Estimates only: a machine-learned model predicted what each named method would give, and no value below is a calculation or measurement. Some random noise has been added.

If surrogate HSE06 is used for the Pt_i defect added to a single N2V defect in Si, the resulting sequential binding energy (energy with which the preformed neutral cluster holds one further neutral interstitial) is 3.27 eV.
System: a single Ga atom replacing Si next to the Ta interstitial in silicon; functional: surrogate HSE06; pairing energy (isolated neutral defects minus neutral pair, positive if bound): about 1.6 eV.
For the nearest-neighbour pair of a single La atom replacing Ge and a single Li interstitial in SiGe, surrogate HSE06 gives the neutral binding energy (referenced to the two isolated neutral defects, positive if pairing is favoured) as about 2.2 eV.
Within the surrogate HSE06 approximation, the capture energy (drop in energy on adding one neutral interstitial to the neutral cluster) for the defect in Si (Fd-3m) made by adding an interstitial Li atom to a vacancy decorated with three P on adjacent substitutional sites takes the value 3.1 eV.
In the surrogate HSE06 description of a single Ru interstitial as a nearest neighbour of the Na-on-Ge substitution in Ge (Fd-3m), the binding energy (separated minus paired, all defects neutral) is 2.7 eV.
For one Ni atom in an interstitial position held at the dopant-decorated vacancy P2V in Ge, the surrogate HSE06 neutral-interstitial binding energy is about 3.47 eV.
